ML estimates for known or invented materials (not first-principles results):

formula	space group	method	formation energy from the elements [eV per atom]
CaNpSe2S2	P-421c	ML-DFT-r2SCAN	-1.62
rhombohedral Rh4B3	R-3m, rhombohedral	ML-DFT-r2SCAN	-0.36
tetragonal Y4Cu2Bi2Se2O5	I4/mmm, tetragonal	ML-r2SCAN+rVV10	-2.44
orthorhombic RbCs2LiGe3Si	P2_12_12_1, orthorhombic	ML-DFT-r2SCAN	-0.29